Values estimated by a neural network for real and hypothetical materials.

We ran ML-r²SCAN on Hf3Te4Pd2 in P4/mmm and found that its mean linear CTE at room temperature is 14 10⁻⁶/K. We ran ML-r2SCAN, quasi-harmonic to first order on Zr3Ti2TaN6 in C2/m and found that its mean linear thermal expansion coefficient at room temperature from r2SCAN is 7 10⁻⁶/K. We ran ML-r2SCAN, quasi-harmonic to first order on Fe2MnO5(OH) in Pmn21 and found that its mean linear thermal expansion coefficient at room temperature from r2SCAN is 8 10⁻⁶/K. We ran ML-r2SCAN, quasi-harmonic to first order on Zr5Cl6 in C2/m and found that its mean linear thermal expansion coefficient at room temperature from r2SCAN is 14 10⁻⁶/K. When PaFeC2 in P4/nmm is calculated with ML-r2SCAN, quasi-harmonic to first order, the mean linear thermal expansion coefficient at room temperature from r2SCAN is 8 10⁻⁶/K. We ran ML-r2SCAN, quasi-harmonic to first order on Pr2NiSn4 in Pnma and found that its mean linear thermal expansion coefficient at room temperature from r2SCAN is 13 10⁻⁶/K. When Sc2Ge3Ir in R-3m is calculated with ML-r2SCAN, quasi-harmonic to first order, the mean linear thermal expansion coefficient at room temperature from r2SCAN is 11 10⁻⁶/K. We ran ML-r2SCAN+rVV10, quasi-harmonic to first order on CaSnTe2 in R-3m and found that its mean linear thermal expansion coefficient at room temperature from r2SCAN is 20 10⁻⁶/K. We ran ML-r²SCAN on Ti3TaC4 in Pm-3m and found that its mean linear CTE at room temperature is 6 10⁻⁶/K. We ran ML-r2SCAN, quasi-harmonic to first order on Ti6Fe7Au16 in Fm-3m and found that its mean linear thermal expansion coefficient at room temperature from r2SCAN is 14 10⁻⁶/K. We ran ML-r2SCAN, quasi-harmonic to first order on BaPd3Si in Imma and found that its mean linear thermal expansion coefficient at room temperature from r2SCAN is 12 10⁻⁶/K. We ran ML-r2SCAN, quasi-harmonic to first order on Y3Ni6Si2 in Im-3m and found that its mean linear thermal expansion coefficient at room temperature from r2SCAN is 12 10⁻⁶/K. We ran ML-r2SCAN+rVV10, quasi-harmonic to first order on Ca5Mn2Bi6 in Pbam and found that its mean linear thermal expansion coefficient at room temperature from r2SCAN is 17 10⁻⁶/K. When Cs2RbAsO4 in Imm2 is calculated with ML-r2SCAN, quasi-harmonic to first order, the mean linear thermal expansion coefficient at room temperature from r2SCAN is 23 10⁻⁶/K. When SrTaVGe6C in P63mc is calculated with ML-r²SCAN, the mean linear CTE at room temperature is 9 10⁻⁶/K. When Ta3Tl4Cr6Se13 in Amm2 is calculated with ML-r²SCAN, the mean linear CTE at room temperature is 16 10⁻⁶/K.